Surrogate-model predictions

## film of cubic LuNiSb(110) on cubic AlP(110)
estimated r2SCAN+rVV10 results
interface separation energy: 1.49 J m⁻²

## Pnma Ru2Si(010) on I-4 Ti3Ge(110)
estimated r2SCAN+rVV10 results
interface separation energy: 4.06 J m⁻²

## film of cubic NiAl(110) on monoclinic As$_{2}$Te$_{3}$(100)
estimated r2SCAN+rVV10 results
remark: this method failed a lab check: work of separation
interface separation energy: 0.69 J m⁻²

## Fm-3m KF(100) on Pnma InSbS3(001)
estimated r2SCAN+rVV10 results
interface separation energy: 0.21 J m⁻²

## I41md NbP(103) on Fm-3m SnTe(100)
estimated r2SCAN+rVV10 results
remark: this method failed a lab check: work of separation
interface separation energy: 0.88 J m⁻²

## Al-terminated Ti$_{3}$AlC$_{2}$(0001) with a Ti(0001) overlayer
estimated r2SCAN+rVV10 results
remark: this method has passed no lab check, and failed one on pairs that react
work of interfacial separation per unit area: 3.73 J m⁻²

## film of tetragonal K$_{2}$UO$_{4}$(001) on tetragonal CaHCl(001)
estimated r2SCAN+rVV10 results
interface separation energy: 0.17 J m⁻²

## film of cubic TiC(100) on orthorhombic In$_{4}$Te$_{3}$(010)
estimated r2SCAN+rVV10 results
remark: this method failed a lab check: work of separation
interface separation energy: 0.5 J m⁻²

## film of cubic PdCu$_{3}$(100) on monoclinic CoGe(100)
estimated r2SCAN+rVV10 results
interface separation energy: 2.98 J m⁻²

## film of orthorhombic PdGe(111) on rhombohedral RbNdO$_{2}$(0001)
estimated r2SCAN+rVV10 results
remark: this method failed a lab check: work of separation
interface separation energy: 0.57 J m⁻²

## film of orthorhombic BaPd(010) on trigonal BaMg$_{2}$As$_{2}$(10-11)
estimated r2SCAN+rVV10 results
remark: this method failed a lab check: work of separation
interface separation energy: 0.8 J m⁻²

## film of rhombohedral Ba$_{3}$V$_{2}$O$_{8}$(0001) on trigonal CaI$_{2}$(0001)
estimated r2SCAN+rVV10 results
interface separation energy: 0.2 J m⁻²